Properties predicted by machine learning for real and hypothetical materials (not simulated directly).

crystal, functional, remark, interface separation energy [J m⁻²]
La2Si2O7 (001) covered by TiTe2 (0001), ML-r2SCAN+rVV10, this method failed a lab check, 0.29
Pm-3m TbHg(110) on R-3 ZnPdF6(01-12), ML-r2SCAN+rVV10, this method failed a lab check, 5.78
PdCoO2 (01-12) covered by Ta3B2 (111), ML-r2SCAN+rVV10, this method failed a lab check, 3.60
ZnCr2O4 (110) covered by Au (111), ML-r2SCAN+rVV10, this method failed a lab check, 1.03